Estimated by a model fitted to DFT

| crystal | functional | remark | result |
|---|---|---|---|
| cubic SrTe(100) covered by tetragonal ZrO2(100) | ML-estimated r2SCAN+rVV10 | - | interface separation energy 0.6 J/m² |
| AgMg(110) deposited on NaCl(001) (rock salt type) | ML-estimated r2SCAN+rVV10 | this method failed a lab check: a work of adhesion's change between two substrates | work of interfacial separation per unit area 0.3 J/m² |
| cubic RbHgF3(110) covered by orthorhombic Hf3AlN(010) | ML-estimated r2SCAN+rVV10 | this method failed a lab check: work of separation | interface separation energy 4.1 J/m² |
| tetragonal MoSi2(101) covered by tetragonal NbP(101) | ML-estimated r2SCAN+rVV10 | - | interface separation energy 3.1 J/m² |
| orthorhombic ScGe2(010) covered by β′-TaRu(101) | ML-estimated r2SCAN+rVV10 | - | interface separation energy 3.9 J/m² |
| M'-GdTaO4(001) covered by orthorhombic BaTiO3(010) | ML-estimated r2SCAN+rVV10 | - | interface separation energy 1.6 J/m² |
| perovskite NdScO3(100) covered by cubic SrPd2(100) | ML-estimated r2SCAN+rVV10 | this method failed a lab check: work of separation | interface separation energy 1.4 J/m² |
| orthorhombic SiSe2(110) covered by cubic MgAl2O4(100) | ML-estimated r2SCAN+rVV10 | - | interface separation energy 0.4 J/m² |
| P6/mmm NbB2(10-11) on Pm-3n Cr3Si(100) | ML-estimated r2SCAN+rVV10 | - | interface separation energy 4.2 J/m² |
| Sr(001) on Cu2O(111) (cuprite structure) | ML-estimated r2SCAN+rVV10 | this method failed a lab check: a work of adhesion's change between two substrates | work of interfacial separation per unit area 2.2 J/m² |
| FeB-type ZrGe(110) covered by bcc Ra(100) | ML-estimated r2SCAN+rVV10 | - | interface separation energy 1.4 J/m² |
| orthorhombic Mo2C(010) covered by fcc Ag(111) | ML-estimated r2SCAN+rVV10 | - | interface separation energy 2.8 J/m² |
| cubic YSb(100) covered by rhombohedral Ni3S2(10-11) | ML-estimated r2SCAN+rVV10 | - | interface separation energy 1.1 J/m² |
| Ba(110) deposited on CaWO4(112) (scheelite type) | ML-estimated r2SCAN+rVV10 | this method failed a lab check: a work of adhesion's change between two substrates | work of interfacial separation per unit area 0.9 J/m² |
| tetragonal Dy2O2Te(101) covered by cubic ZnS(110) | ML-estimated r2SCAN+rVV10 | - | interface separation energy 0.6 J/m² |
| orthorhombic Mo2C(010) covered by cubic VH2(110) | ML-estimated r2SCAN+rVV10 | - | interface separation energy 4.1 J/m² |
| Ce(001) deposited on TiSi2(001) (C54 structure) | ML-estimated r2SCAN+rVV10 | this method has passed no lab check, and failed one on pairs that react | work of interfacial separation per unit area 2.6 J/m² |
| C15 MgCu2(111) covered by cubic SrMg(100) | ML-estimated r2SCAN+rVV10 | - | interface separation energy 2.4 J/m² |
| tetragonal Ba2ZnN2(101) covered by rock-salt PaAs(100) | ML-estimated r2SCAN+rVV10 | this method failed a lab check: work of separation | interface separation energy 1.2 J/m² |
| tetragonal Ba3SiO5(001) covered by bcc Nb(100) | ML-estimated r2SCAN+rVV10 | this method failed a lab check: work of separation | interface separation energy 1.4 J/m² |
| tetragonal CaHCl(001) covered by cubic YbHg(111) | ML-estimated r2SCAN+rVV10 | this method failed a lab check: work of separation | interface separation energy 0.4 J/m² |
| cubic HoTl(111) covered by hexagonal Nb5N6(0001) | ML-estimated r2SCAN+rVV10 | - | interface separation energy 3.1 J/m² |
| F-43m GaSb(110) on F-43m SiGe(110) | ML-estimated r2SCAN+rVV10 | - | interface separation energy 1.5 J/m² |
| δ-Ni2Si(100) covered by fcc Ac(100) | ML-estimated r2SCAN+rVV10 | - | interface separation energy 3.1 J/m² |
| cubic SrF2(110) covered by tetragonal AlInAs2(112) [zincblende (110)] | ML-estimated r2SCAN+rVV10 | - | interface separation energy 0.9 J/m² |
| orthorhombic RbO(011) covered by orthorhombic Nb3B4(101) | ML-estimated r2SCAN+rVV10 | this method failed a lab check: work of separation | interface separation energy 1.7 J/m² |
| Pm-3m YPt3(100) on F-43m AlAs(110) | ML-estimated r2SCAN+rVV10 | this method failed a lab check: work of separation | interface separation energy 3.3 J/m² |
| cubic MgAg(100) covered by tetragonal Mn3Ga(001) | ML-estimated r2SCAN+rVV10 | - | interface separation energy 2.4 J/m² |
| rhombohedral MgPSe3(0001) covered by cubic TaC(100) | ML-estimated r2SCAN+rVV10 | this method failed a lab check: work of separation | interface separation energy 0.6 J/m² |
| monoclinic HfSe3(001) covered by tetragonal CuInS2(110) | ML-estimated r2SCAN+rVV10 | - | interface separation energy 0.4 J/m² |
| rhombohedral AgScO2(01-12) covered by orthorhombic InI(001) | ML-estimated r2SCAN+rVV10 | - | interface separation energy 0.7 J/m² |
| zircon-type TaBO4(100) covered by hexagonal HfB2(0001) | ML-estimated r2SCAN+rVV10 | this method failed a lab check: work of separation | interface separation energy 3.1 J/m² |